Task: estimate the ML-r2SCAN result for K2Ge(OH)6 [R-3].
Answer: estimated direct gap E_g^dir 5.2 eV

Task: estimate the ML-r2SCAN result for monoclinic ScAsO3 [C2/c].
Answer: estimated direct gap E_g^dir 4.1 eV

Q: What does ML-HSE06 give for monoclinic AgCrF4 [P2_1/c]?
A: The estimated direct gap E_g^dir is 3.7 eV.

Task: estimate the ML-r2SCAN+U+rVV10 result for SrCo4(TeO3)4Cl2 [C2/c].
Answer: estimated direct gap E_g^dir 3.3 eV

Task: estimate the ML-r2SCAN result for monoclinic Bi2NbO5 [Cc].
Answer: estimated direct gap E_g^dir 0.6 eV

Task: estimate the ML-r2SCAN result for LaNdTi2O7 [Imma] (remark: 4f levels left out).
Answer: estimated direct gap E_g^dir 3.0 eV

Task: estimate the ML-r2SCAN result for Ca2La3NpN6 [C2/m].
Answer: estimated direct gap E_g^dir 0.4 eV

Task: estimate the ML-r2SCAN+U result for cubic Ba2CoUO6 [Fm-3m].
Answer: estimated direct gap E_g^dir 2.0 eV

Q: What does ML-HSEsol give for CaCdIn(OK)S3 [R-3m]?
A: The estimated direct gap E_g^dir is 2.8 eV.

Task: estimate the ML-HSE06 result for rhombohedral MgMnC2S6 [R3].
Answer: estimated direct gap E_g^dir 3.0 eV

Task: estimate the ML-r2SCAN+rVV10 result for monoclinic Rb2AgSbI6 [P2_1/c].
Answer: estimated direct gap E_g^dir 1.7 eV

Q: What does ML-r2SCAN give for trigonal ZnLaGdO4 [P3m1]?
A: The estimated direct gap E_g^dir is 3.5 eV.